Surrogate-model predictions

When the F interstitial paired with substitutional Mg on the Si site at nearest-neighbour distance in 4H-SiC is calculated with estimated HSE06 (remark: shallow levels aren't counted), the ε(0/-1) above the valence band maximum is 1 eV.
When one Mg atom in place of a host Ga atom with the Te_O substitutional defect as its nearest neighbour in monoclinic Ga2O3 is calculated with surrogate HSE06 (remark: shallow levels aren't counted), the energy of the +1/-1 transition above the valence band top is 2.16 eV.
When a complex of bromine on the oxygen site and a beryllium interstitial in monoclinic HfO2 is calculated with estimated HSE06 (remark: shallow levels aren't counted), the thermodynamic charge transition level (+5/+3) from the valence band is 0.38 eV.